Please note that all values here are machine-learned estimates of the indicated method's results, not actual calculations or measurements. Some random noise has been added.

The entry for interstitial S at the interface that Si(111) forms with CaGe2 (CaSi2 type) (remark: an idealized interface) records the ML-DFT-r2SCAN best-site segregation energy (interface minus semiconductor interior) as -3.5 eV.
Within ML-DFT-HSE06, the neutral-interstitial binding energy for a single S interstitial held at a vacancy decorated with one Se on adjacent substitutional sites in diamond-cubic germanium (Fd-3m, cubic) comes to 3.4 eV.
For the binding energy (positive if they attract) (between neutral defects) of Mn on Si's site next to P on Si's site in 4H-SiC (P63mc), ML-DFT-HSE06 yields about 3.0 eV.
Based on ML-DFT-r2SCAN, the energy of segregation (dopant at the optimal interface site minus dopant in the semiconductor) for an interface between CoSi2 and Si(111) containing the Mg-on-Si substitution (remark: an idealized interface) is estimated at -2.5 eV.
Next is the Al(001)/LaScO3(100) boundary decorated with N at a dose of 7.7e14 cm^-2 (remark: this method failed a lab check: a work of adhesion's change between two substrates), where ML-r²SCAN+rVV10 puts the impurity-modified work of separation at 2.2 J m-2.
The short answer is that the ML-DFT-r2SCAN best-site segregation energy (interface minus semiconductor interior) for a-B0.9Hf0.1O1.55 on Si(100) with an extra vanadium atom between lattice sites at the interface (remark: an idealized interface; a learned potential made the glass) is 0.3 eV.
For the interface segregation energy (lowest-energy interface site minus semiconductor bulk site) of Ta2Si (CuAl2 type) on SiGe(100) with a single Hf interstitial at the interface (remark: an idealized interface), ML-DFT-r2SCAN yields -3.43 eV.
Within ML-DFT-HSE06, the attachment energy (one extra neutral interstitial joining a neutral cluster, positive if bound) for a monovacancy with one Ga substituted in its first shell in Ge after capturing an interstitial vanadium atom comes to 3.26 eV.
The work of separation after relaxation for Al(111) in contact with LiF(001) across an interface containing C at a coverage of 0.58 ML (remark: not checked against measurements), according to ML-DFT-r2SCAN, is 0.5 J m-2.
Note on N on O's site next to Y on Sn's site in alpha-SnO (P4/nmm): binding energy (positive if they attract) (between neutral defects) with ML-DFT-HSE06 is 0.3 eV.
[ML-DFT-r2SCAN] The film-substrate work of separation (including relaxation, with the impurity remaining on the surface where it is more stable) for Au(111) in contact with Mo-terminated Mo3Si(001) across an interface containing N at 5.6 atoms per nm² (remark: not checked against measurements) is 1.31 J m-2.
Applied to substitutional In on the Si site at the interface between PtGe (MnP type) and Si(100) (remark: an idealized interface), ML-DFT-r2SCAN gives the segregation energy as -1.0 eV.
For a system consisting of the Li_i defect placed at the ErPt3 (relaxed from COD 1524324)-on-SiGe(100) interface (remark: an idealized interface), the ML-DFT-r2SCAN segregation energy (minimum dopant energy over interface sites minus its energy within the semiconductor) is about -1.0 eV.
ML-DFT-HSE06 | a titanium–ruthenium defect pair (Ti_Si–Ruᵢ) in silicon-I | association energy (neutral defects, positive if bound) | 1.45 eV
Estimated association energy (neutral defects, > 0 is attractive) for Re on B's site next to interstitial Nb in cubic BAs (F-43m) (ML-DFT-HSE06): 0.79 eV.
For a system consisting of an extra C atom between lattice sites bound to a vacancy whose nearest neighbours include four Zn in silicon (remark: all defects neutral), the ML-DFT-HSE06 binding energy of the added interstitial is 3.66 eV.
